To the reader: each result here is what a machine-learned model estimates the named functional would give, not a calculation or measurement. Some random noise has been added.

Going by ML-estimated DFT-r2SCAN, the segregation energy (best interface site versus semiconductor bulk, negative values favour pile-up) for sulfur on a host lattice site at the interface of ScGa$_3$ (relaxed from COD 1523115) on Si(110) (remark: an idealized interface) should be -1.99 eV.
The short answer is that the ML-estimated DFT-r2SCAN dopant segregation energy (best interface site relative to the semiconductor interior, negative if the interface is preferred) for the Ru_i defect at an interface site in the Rh$_2$Ge (Co2Si type)/SiGe(001) stack (remark: an idealized interface) is -2.6 eV.
Note that the ML-estimated DFT-HSE06 binding energy (positive if they attract) (between neutral defects) for the Br–W complex (Br$_\text{C}$–W$_\text{C}$) in cubic diamond (C) is 4.7 eV.
In ML-estimated DFT-r2SCAN, the segregation energy (negative when the best interface site is more stable than a site inside the semiconductor) associated with tin substituting for Ge at the plane of contact between FeGe and Ge(001) (remark: an idealized interface) is -0.7 eV.
Within the ML-estimated DFT-r2SCAN approximation, the impurity-modified work of separation for the interface between Pd(001) and RuO$_2$(100) containing zirconium at 4.8 atoms per nm² (remark: not checked against measurements) takes the value 1.7 J/m².
In ML-estimated DFT-HSE06, the binding energy (positive if they attract) (between neutral defects) associated with C on Se's site next to interstitial Ni in 2H-WSe2 (P63/mmc) is 1.9 eV.
ML-estimated DFT-HSE06 binding energy (positive if they attract) (between neutral defects) for an oxygen vacancy defect next to an interstitial iron atom (Vac_{O}–Fe_{i}) in rutile (titanium dioxide): 0.01 eV.
If ML-estimated DFT-r2SCAN is used for an extra niobium atom between lattice sites where Ni$_3$Sb meets Si(111) (remark: an idealized interface), the resulting segregation energy (best interface site versus semiconductor bulk, negative values favour pile-up) is about -1.9 eV.
As for substitutional sulfur on the Si site at an interface site in the Pt$_3$Si/SiGe(001) stack (remark: an idealized interface), the interface segregation energy with ML-estimated DFT-r2SCAN comes out at about -1.8 eV.
ML-estimated DFT-HSE06 predicts the interstitial binding energy (relative to the existing neutral cluster and a distant neutral interstitial, positive if bound) for a single zinc interstitial held at a vacancy decorated with four Zn on adjacent substitutional sites in diamond cubic Si (Fd-3m) to be 3.34 eV.
Method: ML-estimated r2SCAN+rVV10; property: work of separation (relaxed separated slabs minus the joined interface, per unit area, with the impurity on its preferred side); structure: an overlayer of Ag(001) on Ta-terminated ε-TaN-type TaN(0001) with fluorine at a coverage of 0.60 ML at the buried interface (remark: this method has passed no lab check, and failed one on pairs that react); value: about 0.9 J/m².
According to ML-estimated DFT-HSE06, the interstitial-to-cluster binding energy for interstitial ruthenium bound to the vacancy-centred Te2V cluster in diamond-cubic germanium (Fd3̄m) (remark: all defects neutral) equals 2.4 eV.
For the pairing energy (energy released on pairing) for neutral defects of the hafnium–silicon complex (Hf$_{i}$–Si$_{O}$) in ferroelectric orthorhombic HfO$_2$, ML-estimated DFT-HSE06 yields about 2.1 eV.
[ML-estimated DFT-HSE06] The total neutral-cluster binding energy for a monovacancy with one B and one Zn substituted in its first shell in Si (silicon) is about 2.5 eV.
Entry for a nearest-neighbor B(Ge)–Li(Ge) pair in Ge: ML-estimated DFT-HSE06 binding energy of the complex (neutral defects, positive if bound) = 0.6 eV.
For a system consisting of an overlayer of CuAu(101) on B-terminated NbB$_2$(0001) with 9.0 atoms/nm² of fluorine at the buried interface (remark: not checked against measurements), the ML-estimated DFT-r2SCAN interfacial work of separation is 0.2 J/m².
